* monoclinic YTaO4(010) covered by cubic ScRh3(100): ML-r²SCAN+rVV10 with HSE06 band edges (remark: this method failed a lab check) electron barrier 1.08 eV
* orthorhombic Li2PdO2(011) covered by cubic Pd(111): ML-r²SCAN+rVV10 with HSE06 band edges (remark: this method failed a lab check) electron barrier 1.57 eV
* rhombohedral MgAl2Se4(0001) covered by cubic Mo3Ga(111): ML-r²SCAN+rVV10 with HSE06 band edges (remark: this method failed a lab check) electron barrier 0.21 eV
* cubic Y2Ti2O7(110) covered by tetragonal CoSn2(110): ML-r²SCAN+rVV10 with HSE06 band edges (remark: this method failed a lab check) electron barrier 0.73 eV
* tetragonal BiOF(001) covered by tetragonal YSi2(101): ML-r²SCAN+rVV10 with HSE06 band edges (remark: this method failed a lab check) electron barrier 0.33 eV
* monoclinic B4C(010) covered by cubic Mo(110): ML-r²SCAN+rVV10 with HSE06 band edges (remark: this method failed a lab check) electron barrier 2.26 eV
* orthorhombic NdBO3(011) covered by orthorhombic Y3Ge5(011): ML-r²SCAN+rVV10 with HSE06 band edges (remark: this method failed a lab check; 4f levels left out) electron barrier 2.65 eV
* monoclinic HgCdO2(100) covered by tetragonal CoSn2(110): ML-r²SCAN+rVV10 with HSE06 band edges (remark: this method failed a lab check) electron barrier 0.08 eV
* cubic Sc2O3(110) covered by hexagonal RhTe(10-10): ML-r²SCAN+rVV10 with HSE06 band edges (remark: this method failed a lab check) electron barrier 3.15 eV
* tetragonal AlInP2(100) [zincblende (110)] covered by orthorhombic BaAg2(011): ML-r²SCAN+rVV10 with HSE06 band edges (remark: this method failed a lab check) electron barrier 1.09 eV
* tetragonal SrF2(100) covered by cubic Pd16S7(110): ML-r²SCAN+rVV10 with HSE06 band edges (remark: this method failed a lab check) electron barrier 3.50 eV
* 4H SiC(0001)A covered by orthorhombic FeAl3Si2(110), coincidence cell 2: ML-r²SCAN+rVV10 with HSE06 band edges (remark: this method failed a lab check) electron barrier 1.59 eV